Properties predicted by machine learning for real and hypothetical materials

monolayer MoSe$_{2}$ in contact with PtTe$_{2}$
functional: ML-r2SCAN+rVV10
unrelaxed interfacial cleavage energy: 0.28 J/m²

monoclinic Zr$_{2}$TaV$_{2}$Cr$_{6}$Ge$_{8}$ (C2, No. 5)
functional: ML-r2SCAN meta-GGA
predicted energy gap: 0.00 eV

orthorhombic MgSe$_{2}$O$_{5}$ (Pbcn, No. 60), I at the O position
functional: ML-DD-RSH-CAM
remark: further charges may be stable
(0/+) thermodynamic transition level above the valence band edge: 3.32 eV

trigonal LiSnF$_{3}$ (P$\bar{3}$, No. 147)
functional: ML-r2SCAN+rVV10
average electron effective mass: 0.93 m₀

orthorhombic Y$_{4}$IrP$_{3}$ (Pmm2, No. 25), neutral missing Y atom, Y-rich
functional: ML-r2SCAN meta-GGA
ΔE$_{f}$: 4.46 eV

monoclinic Sc$_{8}$RuV$_{7}$O$_{32}$ (C2, No. 5)
functional: ML-r2SCAN meta-GGA
m$_{h}$: 10.8 m₀

ScZn–Si (110) interface
functional: ML-r2SCAN meta-GGA
interface energy E$_{int}$: -0.13 J/m²

non-crystalline As$_{0.1}$Sb$_{0.08}$Se$_{0.82}$
functional: ML-r2SCAN+D3
remark: a learned potential made the glass
predicted E$_{g}$ excluding tail states: 1.40 eV

monoclinic CaAlSiO$_{4}$F (C2/c, No. 15), F self-interstitial
functional: ML-HSE06 hybrid DFT
remark: further charges may be stable
(-/0) thermodynamic transition level above the valence band edge: 2.02 eV

Rb2LiPS4 (Fddd)
functional: ML-r2SCAN meta-GGA
m$_{h}$: 2.36 m₀

orthorhombic KGdSiSe$_{4}$ (Amm2, No. 38)
functional: ML-r2SCAN and r2SCAN+rVV10
ε(0): 9.7

VCoSi–GaN (0001) interface
functional: ML-r2SCAN with HSE06 band edges
remark: this method failed a lab check
φ$_{Bn}$: 0.58 eV

tetragonal LiTiSr (P4/nmm, No. 129)
functional: ML-r2SCAN meta-GGA
plasma energy: 2.24 eV

YN (P63mc), (10-10) surface
functional: ML-r2SCAN+rVV10
ionization potential (IP): 3.15 eV

monoclinic CdGeAsP (Cc, No. 9), Li at the Cd position
functional: ML-HSE06 hybrid DFT
remark: further charges may be stable
(-/0) thermodynamic transition level above the valence band edge: 0.00 eV

orthorhombic PrYRuO$_{5}$ (Imma, No. 74)
functional: ML-r2SCAN meta-GGA
heat of formation: -2.77 eV atom⁻¹

LaGa3O6 (P3m1)
functional: ML-HSE06 hybrid DFT
predicted energy gap: 4.24 eV

Sn (100)/ZrSiO$_{4}$ (101) interface
functional: ML-r2SCAN+rVV10
remark: this method failed a lab check
interfacial cleavage energy: 0.75 J/m²

rhombohedral Mg$_{3}$Ge$_{2}$Se$_{2}$ (R$\bar{3}$m, No. 166)
functional: ML-r2SCAN+rVV10
predicted energy gap: 0.03 eV

P6$_{3}$/mmc K$_{3}$Sb (0001) with a P4$_{2}$/mnm TaO$_{2}$ (100) overlayer
functional: ML-r2SCAN+rVV10 with HSE06 band edges
remark: this method failed a lab check
φ$_{Bn}$: 0.46 eV

monoclinic Na$_{7}$Ge$_{2}$O$_{9}$ (Cm, No. 8)
functional: ML-GW (G0W0@r2SCAN)
predicted energy gap: 5.28 eV

SiGe (75% Ge)/In$_{0.25}$Ga$_{0.75}$As$_{0.6875}$P$_{0.3125}$ on GaAs(001)
functional: ML-HSE06 with spin–orbit coupling
remark: this method failed a lab check
VBO (first layer relative to the second layer): 0.44 eV

Ti$_{2}$Pd$_{3}$–CdSe (0001) interface
functional: ML-r2SCAN meta-GGA
interface energy E$_{int}$: 0.18 J/m²

ScNi2Ga on Si(111)
functional: ML-r2SCAN meta-GGA
interface energy E$_{int}$: -0.31 J/m²